Estimated by a model fitted to DFT

1. TiAl3(101) [I4/mmm] on top of AlSb(110) [F-43m]: estimated r2SCAN+rVV10 (remark: this method failed a lab check: work of separation) interface separation energy 1.9 J/m2
2. Pnma Sn2S3(001) on R-3m RbLaS2(0001): estimated r2SCAN+rVV10 interface separation energy 0.2 J/m2
3. Mo5Ge3(100) [I4/mcm] on top of TiS3(10-1) [P2_1/m]: estimated r2SCAN+rVV10 (remark: this method failed a lab check: work of separation) interface separation energy 1.6 J/m2
4. I4/mcm Ta2B(101) on Pnma GeSe(100): estimated r2SCAN+rVV10 (remark: this method failed a lab check: work of separation) interface separation energy 2.8 J/m2